{"compound": "Rb3La2AsSe6", "space_group": "C2/m", "method": "ML-r2SCAN+rVV10", "electron effective mass m* [m_0]": 1.38}
{"compound": "Sr2GaPSe5", "space_group": "Cmc21", "method": "ML-r2SCAN+rVV10", "electron effective mass m* [m_0]": 0.37}
{"compound": "Cs2SrCaBi2Br12", "space_group": "P312", "method": "ML-r2SCAN+rVV10", "electron effective mass m* [m_0]": 1.52}
{"compound": "C12H14ScF3O2", "space_group": "P-1", "method": "ML-r2SCAN+rVV10", "electron effective mass m* [m_0]": 8.8}